# Predictions of a model fitted to DFT for materials that may not exist

AlN(10-10) covered by TiSi2(001) [Fddd]
functional: ML-r²SCAN+rVV10 with HSE06 band edges
remark: this method failed a lab check
electron barrier height: 2.45 eV

P6/mmm YSi2(10-11) on Fm-3m NaBr(100)
functional: ML-r²SCAN+rVV10 with HSE06 band edges
remark: this method failed a lab check
electron barrier height: 1.95 eV

MnTe(10-12) covered by LaPt2(111)
functional: ML-r²SCAN+rVV10 with HSE06 band edges
remark: this method failed a lab check
electron barrier height: 0.61 eV

Sb2S3(101) covered by Sb(0001)
functional: ML-r²SCAN+rVV10 with HSE06 band edges
remark: this method failed a lab check
electron barrier height: 0.21 eV

K2Se3(100) covered by Ta(110), lattice match 2
functional: ML-r²SCAN+rVV10 with HSE06 band edges
remark: this method failed a lab check
electron barrier height: 0.96 eV

PdF4(010) covered by FeNi(001)
functional: ML-r²SCAN+rVV10 with HSE06 band edges
remark: this method failed a lab check
electron barrier height: 0.96 eV

K2PtCl4(111) covered by CuAl(10-1)
functional: ML-r²SCAN+rVV10 with HSE06 band edges
remark: this method failed a lab check
electron barrier height: 0.67 eV

LaBO3(011) covered by Pm(0001)
functional: ML-r²SCAN+rVV10 with HSE06 band edges
remark: this method failed a lab check; 4f levels left out
electron barrier height: 1.56 eV

P63/mmc MnSb(10-11) on P63mc AlN(11-20)
functional: ML-r²SCAN+rVV10 with HSE06 band edges
remark: this method failed a lab check
electron barrier height: 2.60 eV

Pnma TiSi(110) on R-3m AgScO2(01-12)
functional: ML-r²SCAN+rVV10 with HSE06 band edges
remark: this method failed a lab check
electron barrier height: 1.04 eV

TiO2(100) [P42/mnm] covered by Co2MnSi(111)
functional: ML-r²SCAN+rVV10 with HSE06 band edges
remark: this method failed a lab check
electron barrier height: 0.52 eV

CaGa2As2(10-14) covered by Na(100)
functional: ML-r²SCAN+rVV10 with HSE06 band edges
remark: this method failed a lab check
electron barrier height: 0.71 eV

ScTaO4(010) covered by Pt(111)
functional: ML-r²SCAN+rVV10 with HSE06 band edges
remark: this method failed a lab check
electron barrier height: 2.40 eV

CaCrO4(100) covered by Ta2N(0001)
functional: ML-r²SCAN+rVV10 with HSE06 band edges
remark: this method failed a lab check
electron barrier height: 0.24 eV

Al5C3N(0001) covered by PrCd(111)
functional: ML-r²SCAN+rVV10 with HSE06 band edges
remark: this method failed a lab check; 4f levels left out
electron barrier height: 0.33 eV

MgV2O6(001) covered by tetragonal MoO2(100), lattice match 2
functional: ML-r²SCAN+rVV10 with HSE06 band edges
remark: this method failed a lab check
electron barrier height: 1.44 eV